{"compound": "Li₂Cu₂O₃", "space_group": "#10", "method": "ML-r²SCAN", "me* [m0]": 3.3}
{"compound": "Pa₃H₃CBr₁₆", "space_group": "#10", "method": "ML-r2SCAN+rVV10", "me* [m0]": 39}